Estimates, from a fitted model

ML-estimated bandgap [eV]
CsGa₃Te₅: 1.55
FeCuCl₄: 1.77
CsTaS₃: 1.15
Rb₀.₆Sr₀.₉₉₈La₀.₀₀₁PO₄.₄₀₁: 6.99
K₀.₁₆Rb₁.₈₄Si₃SnS₉ (P3̄c1): 2.92
Ce₂CdSe₁.₆S₀.₄O₂: 2.09
K₄SrSi₃O₉: 5.89
Pb0.6Sn0.4S: 0.91
V0.02Ti0.98S3: 0.97
CdTe₀.₉₆S₀.₀₄ (P6₃mc): 1.50
Ba₀.₆Zn₀.₄La₂Ti₃O₁₀: 3.44
Ba₂Er₀.₅Ho₀.₅VO₆: 3.05
Ag₆PS₅Br₀.₉₄N₀.₀₆: 1.98
PtGa6Si2O9: 3.75
NaAg4MoSO6: 2.32
Sn₀.₉₂Te₀.₀₈Br₂: 2.85
Pr₄OsCl₄: 0.68
Li₂Rb₃Nb₃W₇O₂₅: 1.64
Li₁.₇₅Na₀.₂₅SO₄: 7.92
Sc₂Se₃: 1.52
Ba₉Hf₆Nb₆C₂S₂₇: 0.57
In0.06Ga0.94Sb: 0.65
BaSn₀.₉₂Fe₀.₀₈O₃: 2.86
RbBaSb: 1.32